Estimates for ideal, clean interfaces

At the ML-r2SCAN+rVV10 level, a film of Ac (111) [Fm-3m] on YTaO4 (010) [P2/c] (remark: this method failed a lab check: work of separation) shows a work of separation of 1.2 J/m².

At the ML-r2SCAN+rVV10 level, a film of Bi2Ir2O7 (100) [Fd-3m] on RhF3 (10-14) [R-3c] (remark: this method failed a lab check: work of separation) shows a work of separation of 1.82 J/m².

At the ML-r2SCAN+rVV10 level, a film of GeO2 (10-10) [P3_121] on Ge (110) [Fd-3m] shows a work of separation of 2.22 J/m².

According to ML-r2SCAN+rVV10, a film of NaI (100) [Fm-3m] on BaS3 (001) [P-42_1m] has a work of separation of 0.21 J/m².

According to ML-r2SCAN+rVV10, a film of MoP2 (021) [Cmc2_1] on Mg (0001) [P6_3/mmc] has a work of separation of 1.9 J/m².

According to ML-r2SCAN+rVV10, CuZn (110) deposited on ζ-Fe2N-structured V2C (111) (remark: this method has passed no lab check, and failed one on pairs that react) has a work of separation of 3.07 J/m².

At the ML-r2SCAN+rVV10 level, a film of NbPd3 (001) [I4/mmm] on Cu2CdSnTe4 (001) [I-42m] (remark: this method failed a lab check: work of separation) shows a work of separation of 2.4 J/m².

According to ML-r2SCAN+rVV10, a film of RbNdO2 (0001) [R-3m] on Ge (110) [Fd-3m] has a work of separation of 0.43 J/m².

According to ML-r2SCAN+rVV10, a film of Ba3In2O6 (001) [I4/mmm] on ZnTe (100) [F-43m] has a work of separation of 0.91 J/m².

At the ML-r2SCAN+rVV10 level, a film of Ti2O (10-10) [P-3m1] on SiSe2 (010) [Ibam] (remark: this method failed a lab check: work of separation) shows a work of separation of 2.76 J/m².

According to ML-r2SCAN+rVV10, a film of Pt2Si (112) [I4/mmm] on PtTe2 (0001) [P-3m1] has a work of separation of 1.18 J/m².

According to ML-r2SCAN+rVV10, I4/mmm WSi2(001) on P63/mmc SrAgP(10-14) (remark: this method failed a lab check: work of separation) has a work of separation of 1.66 J/m².

According to ML-r2SCAN+rVV10, R-3m RbTbS2(10-14) on Pnma LaScO3(111) has a work of separation of 1.13 J/m².

At the ML-r2SCAN+rVV10 level, a film of IrGe (001) [Pnma] on Ag2BaSnS4 (010) [I222] (remark: this method failed a lab check: work of separation) shows a work of separation of 1.04 J/m².

At the ML-r2SCAN+rVV10 level, a film of LuPd (110) [Pm-3m] on CuBSe2 (101) [I-42d] (remark: this method failed a lab check: work of separation) shows a work of separation of 1.91 J/m².

According to ML-r2SCAN+rVV10, F-43m NiMnSb(100) on I41/amd YSi2(001) has a work of separation of 3.74 J/m².

At the ML-r2SCAN+rVV10 level, I-42d AgGaTe2(110) on R-3m RbHoSe2(10-14) shows a work of separation of 0.42 J/m².

At the ML-r2SCAN+rVV10 level, a film of TaSb2 (001) [C2/m] on Si (111) [Fd-3m] (remark: this method failed a lab check: work of separation) shows a work of separation of 3.09 J/m².

At the ML-r2SCAN+rVV10 level, P-6m2 NbN(10-10) on Pnma SrZrO3(001) (remark: this method failed a lab check: work of separation) shows a work of separation of 1.26 J/m².

According to ML-r2SCAN+rVV10, a film of NbB (001) [Cmcm] on Ti2O3 (0001) [R-3c] has a work of separation of 2.94 J/m².

At the ML-r2SCAN+rVV10 level, a film of Na (100) [Im-3m] on ZnP2 (001) [P4_32_12] (remark: this method failed a lab check: work of separation) shows a work of separation of 0.76 J/m².

At the ML-r2SCAN+rVV10 level, a film of Y2C (10-14) [R-3m] on Co2MnGa (100) [Fm-3m] shows a work of separation of 3.12 J/m².

At the ML-r2SCAN+rVV10 level, a film of AgI (100) [F-43m] on CuInTe2 (001) [I-42d] shows a work of separation of 1.23 J/m².

At the ML-r2SCAN+rVV10 level, P-31m Ta2N(10-10) on P-31c Ti6O(10-10) shows a work of separation of 5.99 J/m².

At the ML-r2SCAN+rVV10 level, a film of Rb2O (110) [Fm-3m] on BaSnO3 (110) [Pm-3m] shows a work of separation of 0.96 J/m².

According to ML-r2SCAN+rVV10, P42/mnm V8N(110) on Fmmm Cs2P3(111) (remark: this method failed a lab check: work of separation) has a work of separation of 1.09 J/m².

According to ML-r2SCAN+rVV10, a film of Nb3Au (111) [Pm-3n] on Nb3Sn (111) [Pm-3n] has a work of separation of 4.43 J/m².

At the ML-r2SCAN+rVV10 level, a film of Hf2Te (100) [C2/m] on Ta3N5 (001) [Cmcm] (remark: this method failed a lab check: work of separation) shows a work of separation of 2.49 J/m².

At the ML-r2SCAN+rVV10 level, C2/m Ni3Sn4(100) on R-3m Y2C(0001) shows a work of separation of 2.88 J/m².

At the ML-r2SCAN+rVV10 level, R-3m RbLuO2(0001) on P63/mmc WSe2(0001) shows a work of separation of 0.34 J/m².

At the ML-r2SCAN+rVV10 level, Pnma SrNbO3(010) on Fm-3m ThSe(100) shows a work of separation of 2.33 J/m².

At the ML-r2SCAN+rVV10 level, a film of LuIr2 (100) [Fd-3m] on CuSe2 (010) [Pnnm] shows a work of separation of 3.12 J/m².